Within ML-r2SCAN+U, GeSnIrO6 [#4] is found to have an effective mass of electrons of 3.5 m_e.

Within ML-r2SCAN+rVV10, C12H8Cl2MnAs4 [#14] is found to have an effective mass of electrons of 4.1 m_e.